Estimates, from a fitted model

Table. ML-estimated atomic volume [Å³].
Sr3Zr3Ga4Te15, 31.9
AlTlS2, 24.1
CsSi4SO3F9, 17.31
K2CsFeBr6, 34.0
LaCl2Sb, 28.2
SnMo2S8Br14O2, 29.5
tetragonal Er0.1Tb0.9Co2Si2 (space group I4/mmm, #139), 14.90
orthorhombic La4Yb5Cl2 (space group Cmmm, #65), 34.5
Na7FeAs3, 23.8
HfAlTi2, 18.14
C4O4Nb2Br4Cl3, 22.6
Pd2OF5 (space group C2/m), 12.48
CsV3Pd2O12, 15.09
Nb3Cl7O5, 22.0
EuAl3Sr2O8, 14.40
Rb3Zr2As5S18 (space group Cc), 26.1